At the ML-DFT-HSE06 level, a V_O center in ZnSr5O6 (C2/m) (remark: further charges may be stable) shows a transition level above valence band (+1/0) of 3.40 eV.
According to ML-r2SCAN+U+rVV10, a (001)-oriented WVO4 surface (P-1) has an ionization potential of 5.24 eV.
According to ML-DFT-PBEsol, the (10-2) surface of BeZn2P2 (P1) has an ionization potential of 4.85 eV.
At the ML-RPBE level, the (110) surface of Ni21Si2B6 (Fm-3m) shows an adsorption energy of C by RPBE of 1.79 eV.
According to ML-HSE06 + spin-orbit coupling, the junction between In0.75Ga0.25As0.8125P0.1875 and In0.3125Ga0.6875As0.9375P0.0625 on a (001) InP substrate (remark: this method failed a lab check) has a hole barrier from the first layer into the second of -0.09 eV.
At the ML-r2SCAN, quasi-harmonic to first order level, WAl2N4 (Pnma) shows a mean linear thermal expansion at 300 K by r2SCAN of 4.4 10⁻⁶/K.
At the ML-r2SCAN with hybrid band edges level, a-Tm0.9Si0.1O1.55 on top of 1L-WS2 (remark: a learned potential made the glass; this method failed a lab check; 4f levels left out) shows an electron barrier of 2.94 eV.
At the ML-r2SCAN+rVV10 level, a (01-1)-oriented C21H16O2S surface (P1) (from the bulk band edges) shows an ionization potential of 5.16 eV.
At the ML-r2SCAN+rVV10 level, NaIr2Al2 (I4/mmm) shows a predicted band gap of 0.00 eV.
At the ML-DFT-r2SCAN level, amorphous SiO2/HfO2 with a mixed-oxide dipole layer (75% Bi, 25% Ge) (remark: a learned potential made the glass; this method failed a lab check; the HfO2 is largely crystalline) shows a threshold shift of -0.615 V.
According to ML-r2SCAN+rVV10, a (101)-oriented indium borate surface (Pcca) has a surface energy of 1.15 J/m².
According to ML-r2SCAN+rVV10, BaBi3Sb (P-1) has a plasma frequency of 2.99 eV.